These calculated values have been blurred a little, so none is exact.

For reference, the approximate r²SCAN ΔE$_{seg}$ (bulk Ge → interface) for Zn_Ge at the GaAs/Ge(001) heterointerface (0.78×10¹⁴ per cm²) is about -0.8 eV.
Density functional theory with approximate r²SCAN puts the segregation energy E$_{seg}$ from the GaAs interior for B substituting for Ga or In at the In$_{0.25}$Ga$_{0.75}$As/GaAs(001) interface (1.56×10¹⁴ per cm²) at about -0.06 eV.
We report the approximate HSE06 ΔE$_{seg}$ (bulk Si → interface) for N substituting for Ge or Si at the Ge/Si(001) heterointerface (1.69×10¹⁴ per cm²) (remark: another sort of site lies lower) as -0.03 eV.
Property: segregation energy E$_{seg}$ from the GaAs interior; system: Te in place of As at the interface of AlAs on GaAs(001) (1.56×10¹⁴ per cm²); approximate r²SCAN value: 0.0 eV.
For a system consisting of Si$_{0.75}$Ge$_{0.25}$ on (001) Si with Sb substitution for either Ge or Si at the interface (1.69×10¹⁴ per cm²) (remark: the alloy is an ordered stand-in), the approximate HSE06 segregation energy E$_{seg}$ from the Si$_{0.75}$Ge$_{0.25}$ interior is about 0.05 eV.
The approximate HSE06 result for the ΔE$_{seg}$ (bulk Si → interface) of C in place of Si at the interface of GaP on Si(001) (1.69×10¹⁴ per cm²) is -0.35 eV.
Within approximate HSE06, the segregation energy E$_{seg}$ from the Al$_{0.25}$Ga$_{0.75}$N interior for the Te-on-N substitutional defect at the interface of Al$_{0.25}$Ga$_{0.75}$N on (0001)-oriented GaN (2.85×10¹⁴ per cm²) comes to about -0.31 eV.
We consider substitutional C on Ge or Si sites at the Ge/Si$_{0.25}$Ge$_{0.75}$(001) interface (1.59×10¹⁴ per cm²) (remark: the alloy is an ordered stand-in), for which the approximate HSE06 ΔE$_{seg}$ (bulk Ge → interface) is about -0.12 eV.
Next is Cd in place of Ga or In at the interface of In0.25Ga0.75As on GaAs(001) (0.78×10¹⁴ per cm²), where approximate r²SCAN puts the segregation energy E$_{seg}$ from the GaAs interior at about -0.2 eV.
If you need the segregation energy E$_{seg}$ from the GaAs interior for In substituting for Al or Ga at the Al$_{0.5}$Ga$_{0.5}$As/GaAs(001) interface (1.56×10¹⁴ per cm²), approximate r²SCAN gives 0.00 eV.
For Si$_{0.5}$Ge$_{0.5}$ on (110) Si with In substitution for either Ge or Si at the interface (1.19×10¹⁴ per cm²) (remark: the alloy is an ordered stand-in), we find the approximate r²SCAN ΔE$_{seg}$ (bulk Si → interface) to be -0.24 eV.
